Crystal	Symmetry	Method	Cohesive energy (E_coh) [eV per atom]
SrLiTeI	R-3m	ML-r2SCAN+rVV10	3.54
BaLa2Co	R-3m	ML-DFT-r2SCAN	3.64
CdBa3Sb2O9	P-1	ML-DFT-r2SCAN	4.84
In2AsTe2	R-3m	ML-r2SCAN+rVV10	2.93